A (1 0 1) slab of tantalum silicide (TaSi2) [I4/mmm, tetragonal] was studied in ML-RPBE, where its RPBE-calculated oxygen adsorption energy ΔE_O* equals -0.8 eV.